Machine-learning estimates, not calculations

At the surrogate r²SCAN+rVV10 level, P21/c MoO2(10-1) on I4/mmm Sr4As2O(101) (remark: this method failed a lab check: work of separation) shows a work of separation per unit area of 1.14 J/m^2. At the surrogate r²SCAN+rVV10 level, orthorhombic SrSn(010)/monoclinic yttrium tantalate (001) (remark: this method failed a lab check: work of separation) shows a work of separation per unit area of 0.91 J/m^2. According to surrogate r²SCAN+rVV10, tetragonal AlInAs2(001) [zincblende (100)]/tetragonal zinc gallium telluride (100) has a work of separation per unit area of 0.43 J/m^2. According to surrogate r²SCAN+rVV10, hexagonal AuSn(0001)/hexagonal tungsten diboride (0001) has a work of separation per unit area of 3.03 J/m^2. According to surrogate r²SCAN+rVV10, hexagonal yttrium diboride (11-20)/fcc cobalt(100) has a work of separation per unit area of 3.11 J/m^2. According to surrogate r²SCAN+rVV10, P6/mmm YbSi2(11-20) on R-3c Al2O3(0001) (remark: this method failed a lab check: work of separation) has a work of separation per unit area of 1.6 J/m^2. According to surrogate r²SCAN+rVV10, P212121 Ag2SiO3(010) on Pm-3m SrTiO3(110) has a work of separation per unit area of 1.04 J/m^2. According to surrogate r²SCAN+rVV10, tetragonal CuMnAs(001)/orthorhombic Bi2GeO5(100) (remark: this method failed a lab check: work of separation) has a work of separation per unit area of 1.61 J/m^2. At the surrogate r²SCAN+rVV10 level, Fm-3m InTe(111) on P-3m1 ThCu2P2(10-11) (remark: this method failed a lab check: work of separation) shows a work of separation per unit area of 0.71 J/m^2. According to surrogate r²SCAN+rVV10, hexagonal cobalt(10-11)/β′-TaRu(101) has a work of separation per unit area of 4.92 J/m^2. According to surrogate r²SCAN+rVV10, V(110) on Ta2C(01−11) (anti-CdI2 structure) (remark: this method has passed no lab check, and failed one on pairs that react) has an interface separation energy of 4.76 J/m^2. At the surrogate r²SCAN+rVV10 level, β-silicon nitride-type silicon nitride (0001) with a nickel monoaluminide (110) overlayer (remark: this method failed its lab check) shows an interface separation energy of 2.11 J/m^2. At the surrogate r²SCAN+rVV10 level, cubic rubidium auride (100)/tetragonal Cu2HgGeS4(001) shows a work of separation per unit area of 0.68 J/m^2. According to surrogate r²SCAN+rVV10, B-terminated scandium diboride (0001) with a calcium(001) overlayer (remark: this method has passed no lab check, and failed one on pairs that react) has an interface separation energy of 3.58 J/m^2. According to surrogate r²SCAN+rVV10, cubic ruthenium monosilicide (100)/rhombohedral aluminum carbide (0001) has a work of separation per unit area of 1.66 J/m^2. According to surrogate r²SCAN+rVV10, hexagonal LaZn5(11-21)/bcc lithium(100) has a work of separation per unit area of 1.63 J/m^2.